# A fitted model's guesses for real and hypothetical materials

Cr2Mg3O9S in P6_3/mmc by ML-r2SCAN+U shifted to the HSE06 gap => refractive index at 589 nm (along c) 1.90
CaMoO4 in P-1, at 300 K by ML-DFT (r2SCAN) => median free path (heat carriers) 11.4 nm
Ac2O13Ti6 in C2/m by ML-r2SCAN+U and HSE06 => strongest infrared line's intensity 3324 km/mol
B10Te3 in R-3m by ML-r2SCAN+rVV10 => formation energy with spin-orbit coupling -0.03 eV/atom